Estimates from a network trained on simulations for materials that may not exist.

We ran ML-r²SCAN+rVV10 on P-42$_1$m BaS$_3$(101) deposited on Pmmn Cu$_3$Sn(001) (remark: this method failed a lab check) and found that its W$_{sep}$ is 0.87 J/m².